Estimates, from a fitted model

# ML-estimated formation energy [eV/atom]; ML-estimated elastic modulus [GPa]; ML-estimated volume modulus [gigapascals]
DyAgF4 = -3.3 72 87
ErScB4 = -0.9 393 186
LaC = -0.42 90 71
ZrSn = -0.69 136 105
Rb7Li2Sb2PbCl17 = -1.7 20.4 17.3
Ni5Mn = -0.12 214 168
Hf0.96Mn0.04N1.2 = -1.8 321 240
SrCuBr4 = -1.5 24.8 22.5
Ta2Te5 = -0.38 52 35.4
ZrBr0.3Cl0.7O0.43 = -2.2 74 49.8
Cr2Te = -0.17 79 73
Ni2Ga = -0.36 165 174
TbLuTaAsO8 = -3.1 171 162
FeH2SeO5 = -1.1 64 45.0
Cs3O9P5 (P31m) = -2.2 22.0 15.6
H13Si17 = 0.06 46.3 22.5
HfZn = -0.29 136 109
Ce0.2Sm0.8O1.8 (Ia-3, No. 206) = -3.7 174 144
Rh16O7 = -0.30 185 234
K4SbAuCl12 (Fm-3m, No. 225) = -1.4 16.2 13.7
GaO2 = -1.7 220 193
La4As3 = -1.5 90 75
Rb3BN2 = -0.55 25.7 28.8
Mg2N3 = -0.37 132 87
Te3Sb = -0.08 38.3 28.7
BaCu0.5Ni0.5Se2 (I-42d, No. 122) = -1.2 54 44.9
Li2CuF4 = -2.6 78 55
CuPH3O5 = -1.5 66 42.8
NaAlH2SeO5 = -1.8 87 47.3
HoPAu = -1.0 125 107
Se2Br = -0.13 19.5 13.1
Mn3Bi2 = -0.03 51 39.8